At the ML-r²SCAN+rVV10 with HSE06 band edges level, Pm-3m FeCo(110) on Cmc21 Mg2PN3(100) (remark: this method failed a lab check) shows an electron barrier of 3.23 eV.

At the ML-r²SCAN level, BaAl₂H₈ [#83] shows an estimated band gap of 3.83 eV.